Predictions of a model fitted to DFT for known or invented materials (not calculations).

[ML-r²SCAN+rVV10] body-centered cubic V(110)/orthorhombic SrV2O6(001) interface, coincidence cell 2 (remark: this method failed a lab check): work of separation W_sep = 3.0 J/m^2
[ML-r²SCAN+rVV10] cubic RhSi(100)/tetragonal SnO2(100) interface, coincidence cell 2 (remark: this method failed a lab check): work of separation W_sep = 1.6 J/m^2